- S in the Ni matrix (T = 500 K): ML-DFT-r2SCAN free energy of solute segregation to grain boundaries -1.26 eV
- W (110)/C49-structured TiSi$_{2}$ (010) interface: ML-r²SCAN+rVV10 (remark: this method failed a lab check) reversible work per unit area to separate the interface into two free surfaces 4.47 J m⁻²
- ClZrF$_{6}$·4H$_{2}$O (P2$_{1}$/c): ML-r²SCAN+rVV10 and HSE06 static ε$_{r}$ 5.94
- Sc3Co42As4C13 (I-42m): ML-DFT-r2SCAN predicted band-gap energy 0.00 eV
- Ca$_{2}$TiHf$_{2}$O$_{8}$ (C2/m): ML-DFT-r2SCAN effective mass (holes) 3.03 m₀
- PbGeSe$_{2}$ (Pmc2$_{1}$), (010) surface: ML-DFT-r2SCAN valence band maximum below the vacuum level 4.58 eV
- Ag$_{4}$ZnP$_{12}$ (P2$_{1}$/c), zinc-site lithium, growth conditions giving the lowest defect formation energy: ML-r²SCAN+rVV10 with HSE06 band edges (remark: further charges may be stable) formation energy ΔE$_{f}$ with the Fermi level at the center of the bandgap 0.06 eV
- amorphous Sn55Ge22In17Al6 oxide: ML-r²SCAN+rVV10 (remark: a learned potential made the glass) tensile modulus 114 GPa
- Ga$_{0.875}$In$_{0.125}$As/Zn$_{0.125}$Mg$_{0.875}$S$_{0.875}$Se$_{0.125}$ heterojunction grown on GaAs(001): ML-HSE06+SOC (remark: this method failed a lab check) valence band step from Zn$_{0.125}$Mg$_{0.875}$S$_{0.875}$Se$_{0.125}$ to In$_{0.125}$Ga$_{0.875}$As 2.28 eV
- ScOCl (R-3), interstitial Ni: ML-DD-RSH-CAM (remark: further charges may be stable) (+/0) donor level above the valence band 5.15 eV
- SrNi2In2 (C2/m), (40-1) surface: ML-RPBE RPBE adsorption energy of CO -1.67 eV
- glassy Hf$_{16}$B$_{11}$C$_{50}$N$_{23}$ (mass density 3.029 g cm⁻³): ML-r²SCAN+rVV10 (remark: a learned potential made the glass) formation energy per atom (E$_{form}$) -0.18 eV per atom